Approximate values from a learned model (not simulated directly).

When amorphous Sb20Mg17Te63 is calculated with ML-r²SCAN+rVV10 (remark: a learned potential made the glass), the mass density is 5.37 g/cm3.